Machine-learning estimates, not calculations

ML-predicted DFT-HSE06 predicts that the complex formed by interstitial vanadium and interstitial Cu in monoclinic hafnia (remark: shallow levels aren't counted) has a (1-/2-) defect level above the top of the valence band of 5.13 eV.
estimated DFT-HSE06 predicts that As on Zr's site next to Se on O's site in HfZrO4 (Pc) (an ordered alloy) has an Eb for neutral pair from neutral constituents (positive means attraction) of 1.03 eV.
ML-predicted DFT-HSE06 gives the complex formed by In at the Si position and Bi at the C position in 4H-silicon carbide (P6₃mc) an Eb for Bi_C (q = +2) + In_Si (q = 0) ⇌ (Bi_C-In_Si) (q = +2) (positive means attraction) of 0.95 eV.
ML-predicted DFT-HSE06 gives the complex formed by interstitial N and Sr at the Al position in θ-aluminum oxide (C2/m) (remark: shallow levels aren't counted) a (1-/2-) defect level above the top of the valence band of 3.77 eV.
ML-estimated DFT-HSE06 gives the complex formed by P at the Zr position and P at the Zr position in monoclinic zirconium dioxide (P2₁/c) (remark: shallow levels aren't counted) a (3+/2+) defect level above the top of the valence band of 0.44 eV.
estimated DFT-HSE06 gives the complex formed by interstitial Mn and a Sb substitutional in diamond cubic silicon an Eb for Sb_Si (q = +1) + Mnᵢ (q = +1) ⇌ (Sb_Si-Mnᵢ) (q = +2) (positive means attraction) of -0.22 eV.
ML-DFT-HSE06 predicts that the complex formed by a Ga vacancy and Li at the Ga position in β-gallium(III) oxide (C2/m) has an Eb for Li_Ga (q = -1) + V_Ga (q = +1) ⇌ (Li_Ga-V_Ga) (q = 0) (positive means attraction) of 1.21 eV.